Machine-learning estimates, not calculations

4H-SiC (P63mc), Cl on Si's site next to interstitial Mn
functional: ML-predicted HSE
remark: shallow levels aren't counted
(4+/3+) defect level above the top of the valence band: 0.14 eV

m-HfO2, Cu at an interstitial site paired with Fe at an interstitial site (Cu_i–Fe_i)
functional: ML-estimated HSE
remark: shallow levels aren't counted
(2+/1+) defect level above the top of the valence band: 3.27 eV